Estimated by a model fitted to DFT

Task: estimate the ML-predicted HSE06 result for P on the O sublattice next to a vacant O site in hexagonal La2O3 (remark: shallow levels aren't counted).
Answer: thermodynamic +3/+1 level above the valence band 2.41 eV

Q: What does ML-predicted HSE06 give for Ta substituting for Al next to a Ta_Al substitution in wurtzite AlN [P63mc] (remark: shallow levels aren't counted)?
A: The ε(+2/+1) referenced to the valence band edge is 3.51 eV.

Q: What does estimated HSE06 give for Ni interstitial [0] in LaAlO3 (rhombohedral)?
A: The migration barrier is 1.26 eV.

Q: What does surrogate HSE06 give for W substituting for Hf paired with an extra, interstitial Cu atom in monoclinic HfO2?
A: The binding energy of the pair in charge state +4 is -0.71 eV.

Task: estimate the ML-HSE06 result for a complex of substitutional B on the C sublattice and interstitial Ni in 4H-SiC.
Answer: binding energy associated with B_C(-1) + Ni_i(+1) → B_C–Ni_i(0) 1.26 eV

Q: What does ML-HSE06 give for Ca substituting for Ga paired with Ga substituting for N in wurtzite GaN [P63mc] (remark: shallow levels aren't counted)?
A: The transition level above valence band (+1/0) is 2.03 eV.

Task: estimate the surrogate HSE06 result for Te substituting for O beside Si substituting for Zr in m-ZrO2.
Answer: binding energy (positive if they attract) (Si_Zr(0) + Te_O(0) → Si_Zr–Te_O(0)) 1.88 eV

Task: estimate the ML-predicted HSE06 result for a complex of a Zn atom occupying a Sn site and a Ni_i interstitial in tetragonal rutile SnO2.
Answer: pair binding energy (Zn_Sn(0) + Ni_i(+2) → Zn_Sn–Ni_i(+2)) 1.95 eV

Q: What does ML-estimated HSE06 give for one Cu atom in an interstitial position immediately neighbouring the Be interstitial in zinc-blende InP [F-43m]?
A: The binding energy (positive if they attract) (Be_i(0) + Cu_i(+1) → Be_i–Cu_i(+1)) is 0.43 eV.

Task: estimate the surrogate HSE06 result for interstitial Au diffusion in BeO [P63mc] (wurtzite, charge +1).
Answer: diffusion barrier 0.76 eV

Task: estimate the ML-HSE06 result for P occupying one O site with the Li_Al substitutional defect as its nearest neighbour in sapphire (Al2O3).
Answer: binding energy (attraction positive) for Li_Al(-2) + P_O(+2) → Li_Al–P_O(0) 2.68 eV

Q: What does estimated HSE06 give for Sn on the Si site beside a Be atom occupying a Hf site in hafnon, HfSiO4?
A: The binding energy at E_F = mid-gap is 0.73 eV.

Task: estimate the surrogate HSE06 result for Ge on Ga's site next to interstitial Mn in In0.5Ga0.5As, with In and Ga in alternate (001) planes (the real alloy is mostly random).
Answer: pair binding energy for a Fermi level at the conduction band's bottom 0.07 eV

Task: estimate the surrogate HSE06 result for a complex of strontium replacing a gallium atom and a hydrogen atom at an interstitial site in zinc-blende GaP [F-43m] (remark: shallow levels aren't counted).
Answer: transition level for 0/-2 relative to the VBM 1.92 eV

Task: estimate the surrogate HSE06 result for a single P atom replacing In next to substitutional W on the Zn site in crystalline InGaZnO4, with Ga and Zn ordered in rows.
Answer: binding energy at E_F = the conduction band's bottom 0.39 eV

Q: What does surrogate HSE06 give for the 1NN complex of Li occupying one Ca site with Re on the Ca sublattice in fluorite CaF2?
A: The pair binding energy for a Fermi level at mid-gap is 0.62 eV.

Q: What does estimated HSE06 give for Co(i)(+1) in TiO2 [P42/mnm] (rutile)?
A: The migration energy is 0.92 eV.

Q: What does estimated HSE06 give for calcium substituting for indium paired with a nickel atom at an interstitial site in bixbyite In2O3 [Ia-3]?
A: The neutral binding energy is 2.61 eV.

Task: estimate the estimated HSE06 result for a nearest-neighbor pair of an extra, interstitial Be atom and a Sc_Mo substitution in bulk 2H-MoS2.
Answer: binding energy (positive if they attract) (between neutral defects) 3.56 eV

Task: estimate the estimated r2SCAN result for Fe_int with charge +3 in LiTaO3 [R3c] (rhombohedral).
Answer: long-range migration barrier 2.01 eV

Q: What does ML-estimated HSE06 give for the Au_Si-Pd_Si complex in diamond cubic Si?
A: The energy lowering upon pairing, Au_Si(-1) + Pd_Si(0) → Au_Si–Pd_Si(-1) is 1.59 eV.

Q: What does ML-predicted HSE06 give for P on the C site paired with a Ni interstitial in diamond?
A: The binding energy evaluated at the valence band's top is -1.39 eV.

Q: What does ML-predicted HSE06 give for a single Re atom replacing Ga as a nearest neighbour of one La atom in place of a host Ga atom in zinc-blende GaAs (remark: shallow levels aren't counted)?
A: The location of ε(+1/0) above the valence band edge is 0.63 eV.

Task: estimate the ML-predicted HSE06 result for one Co atom in an interstitial position with one Fe atom in an interstitial position as its nearest neighbour in tetragonal SnO.
Answer: neutral-state association energy 0.27 eV